# Surrogate-model predictions for known or invented materials (not first-principles results)

- Pd/6H-SiC(0001) contact: ML-r2SCAN with HSE06 band edges (remark: this method failed a lab check) electron barrier 1.47 eV
- HfMo$_2$/4H-SiC(0001) contact: ML-r2SCAN with HSE06 band edges (remark: this method failed a lab check) electron barrier 1.06 eV
- PdSi/BeTe(001) contact: ML-r2SCAN with HSE06 band edges (remark: this method failed a lab check) electron barrier 1.83 eV
- IrSn/GaN(0001) contact: ML-r2SCAN with HSE06 band edges (remark: this method failed a lab check) electron barrier 1.00 eV
- VIr/GaAs(110) contact: ML-r2SCAN with HSE06 band edges (remark: this method failed a lab check) electron barrier 0.53 eV
- Tb/4H-SiC(0001) contact: ML-r2SCAN with HSE06 band edges (remark: this method failed a lab check; 4f levels left out) electron barrier 1.13 eV
- TiN/Si(001) contact: ML-r2SCAN with HSE06 band edges (remark: this method failed a lab check) electron barrier 0.59 eV
- TiNi$_2$Ga/Ge(111) contact: ML-r2SCAN with HSE06 band edges (remark: this method failed a lab check) electron barrier 0.44 eV
- RuZn$_3$/InP(001) contact: ML-r2SCAN with HSE06 band edges (remark: this method failed a lab check) electron barrier 0.28 eV
- VPt$_3$/H-terminated diamond(001) contact: ML-r2SCAN with HSE06 band edges (remark: this method failed a lab check) electron barrier 4.91 eV
- V$_2$C/InGaP$_2$(001) contact: ML-r2SCAN with HSE06 band edges (remark: this method failed a lab check) electron barrier 0.75 eV
- PdSi on GaN(000-1): ML-r2SCAN with HSE06 band edges (remark: this method failed a lab check) electron barrier 0.78 eV
- VB/AlGaSb$_2$(110) contact: ML-r2SCAN with HSE06 band edges (remark: this method failed a lab check) electron barrier 0.33 eV
- CuAl$_2$/Cd$_2$SeTe(001) contact: ML-r2SCAN with HSE06 band edges (remark: this method failed a lab check) electron barrier -0.14 eV
- HfGe$_2$/β-Ga$_2$O$_3$(001) contact: ML-r2SCAN with HSE06 band edges (remark: this method failed a lab check) electron barrier -0.04 eV
- YIn$_3$/CdS(10$\bar{1}$0) contact: ML-r2SCAN with HSE06 band edges (remark: this method failed a lab check) electron barrier -0.14 eV
- VNi$_3$/Ge(001) contact: ML-r2SCAN with HSE06 band edges (remark: this method failed a lab check) electron barrier 0.56 eV
- PtAl$_2$/6H-SiC(000$\bar{1}$) contact: ML-r2SCAN with HSE06 band edges (remark: this method failed a lab check) electron barrier 1.24 eV
- NiP3 on Si(001): ML-r2SCAN with HSE06 band edges (remark: this method failed a lab check) electron barrier 0.28 eV
- ScPd$_3$/AlP(001) contact: ML-r2SCAN with HSE06 band edges (remark: this method failed a lab check) electron barrier 0.59 eV
- NbC/β-Ga$_2$O$_3$(100) contact: ML-r2SCAN with HSE06 band edges (remark: this method failed a lab check) electron barrier 0.11 eV
- RhSb/Si(110) contact: ML-r2SCAN with HSE06 band edges (remark: this method failed a lab check) electron barrier 0.62 eV
- PtZn/AlN(000$\bar{1}$) contact: ML-r2SCAN with HSE06 band edges (remark: this method failed a lab check) electron barrier 3.38 eV
- Re/N-terminated diamond(001) contact: ML-r2SCAN with HSE06 band edges (remark: this method failed a lab check) electron barrier 3.24 eV
- BeCo on ZnO(000-1): ML-r2SCAN with HSE06 band edges (remark: this method failed a lab check) electron barrier 0.02 eV
- ScZn/AlGaN$_2$(000$\bar{1}$) contact: ML-r2SCAN with HSE06 band edges (remark: this method failed a lab check) electron barrier 1.32 eV
- V$_3$Sb/Si(110) contact, with interfacial Pd: ML-r2SCAN with HSE06 band edges (remark: this method failed a lab check) electron barrier 0.55 eV
- NiB/Si(111) contact: ML-r2SCAN with HSE06 band edges (remark: this method failed a lab check) electron barrier 0.59 eV
- TiIr/6H-SiC(0001) contact: ML-r2SCAN with HSE06 band edges (remark: this method failed a lab check) electron barrier 0.98 eV
- CrP2 on ZnO(0001): ML-r2SCAN with HSE06 band edges (remark: this method failed a lab check) electron barrier -0.13 eV
- LaPd$_3$/AlGaAs$_2$(001) contact: ML-r2SCAN with HSE06 band edges (remark: this method failed a lab check) electron barrier 0.88 eV
- Ni/Si(001) contact: ML-r2SCAN with HSE06 band edges (remark: this method failed a lab check) electron barrier 0.54 eV